Approximate values: calculated results with some random noise added.

Based on approximate r2SCAN+rVV10 with HSE06 band edges, the conduction band lineup (BiOCl measured from PtSe2) for 1L-BiOCl/1L-PtSe2 is estimated at 0.1 eV.
In approximate hybrid DFT (HSE06), the binding energy E_b (isolated defects minus complex) for neutral defects associated with Si on Al's site next to Ti on Al's site in wurtzite AlN (P63mc) is 1.03 eV.
Turning to GaAs/In0.0625Al0.9375As on GaAs(110), the approximate HSE06 + SOC conduction band lineup (In0.0625Al0.9375As measured from GaAs) amounts to about -0.04 eV.
The approximate PBE0 prediction for the (4-/3-) CTL above the VBM of the vacancy-Zn pair (V_Ga–Zn_Ga) in beta-gallium oxide (remark: Zn_Ga–v_Ga(-3) may not be converged; Zn_Ga–v_Ga(-4) may not be converged; Zn_Ga–v_Ga can rearrange into a lower defect) is about 3.41 eV.
Evaluating the ΔE_seg per defect for the Cu Σ5(210) grain boundary with S at both interstitial site 1 and the loose substitutional site with approximate r2SCAN (Ansatz, on a learned potential's structure, grain ang: 15, mesh ang: 32, relaxed ang: 10) gives about -1.65 eV.
We consider interfacial Li_i in GaAs/Ge(001) (1.55·10¹⁴ at./cm²), for which the approximate hybrid DFT (HSE06) relative solute energy in bulk GaAs (solute in bulk Ge taken as zero) is 0.01 eV.
Modelling the Y-C pair (Y_Al–C_N) in wurtzite aluminum nitride with approximate hybrid DFT (HSE06), one finds that the binding energy E_b (isolated defects minus complex) for (C_N-Y_Al)³⁺ formed from C_N³⁺ + Y_Al⁰ is about 1.34 eV.
As for W on In's site next to interstitial H in InGaZnO4 (P2/m, an ordered alloy), the binding energy E_b (isolated defects minus complex) for Fermi energy at the conduction band edge with approximate hybrid DFT (HSE06) comes out at 0.1 eV.
The approximate DFT (r2SCAN) number for the ΔE_m ([1 -1 0] direction) of diffusion of Ge-site Al via Ge vacancies in rutile germanium dioxide (-5 charge state) (remark: The guest and the vacancy have formal charges of one sign, so they may repel, and be kept together only by the definition) is about 2.8 eV.
The approximate hybrid DFT (HSE06) prediction for the binding energy E_b (isolated defects minus complex) for neutral defects of the H-As pair (H_i–As_Ge) in diamond-cubic germanium (Fd-3m, No. 227) is about 1.7 eV.
When the W-Ga pair (W_In–Ga_Zn) in InGaZnO4 (IGZO) (P2/m, No. 10, ordered alloy phase) (remark: Ga_Zn–W_In(+4) may not be converged; W_In(+3) may not be converged) is treated with approximate hybrid DFT (HSE06), the binding energy E_b (isolated defects minus complex) for Fermi energy at mid-gap is about -0.7 eV.
Within approximate HSE06 + SOC, the electron SBH shift for Se replacing Si in atomic layer 3 of the interface between amorphous Ti0.50(Si,Ge)0.50 and Si0.5Ge0.5 (site 3, coordinated to 4 Si, wide sample 6) comes to -0.4 eV.
Modelling N on O's site next to a vacancy of O in alpha-Al2O3 (R-3c) with approximate DFT (r2SCAN), one finds that the binding energy E_b (isolated defects minus complex) for (N_O-V_O)⁰ formed from N_O⁻ + V_O⁺ is about 0.64 eV.
